Compound, Theory, Closest atomic contact across the interface [Å]
"NaYS2 (0001) [R-3m] deposited on Cu (111) [Fm-3m], fit 2", ML-r2SCAN+rVV10, 2.80
"TiAl3 (001) [I4/mmm] deposited on ZrSi (010) [Cmcm], fit 3", ML-r2SCAN+rVV10, 2.51
P63/mmc Ti3AlC2(0001) on Fm-3m RbF(100), ML-r2SCAN+rVV10, 2.07
TiS3 (001) [P2_1/m] deposited on CdZnTe2 (100) [P-4m2] [zincblende (110)], ML-r2SCAN+rVV10, 3.58
Pnma FeB(110) on R-3m Sb2Te3(0001), ML-r2SCAN+rVV10, 2.46
Co2MnGe (111) [Fm-3m] deposited on MoTe2 (001) [P2_1/m], ML-r2SCAN+rVV10, 2.47
GaSe (0001) [P-6m2] deposited on Pt2Si (100) [I4/mmm], ML-r2SCAN+rVV10, 2.87
Cs2S (001) [Pnma] deposited on Ba2MgMoO6 (100) [Fm-3m], ML-r2SCAN+rVV10, 2.50